At the ML-r2SCAN level, Ba3Ra2Pr5Sb5O5 [P21/m] shows a conduction-band polaron mass of 0.58 m_e.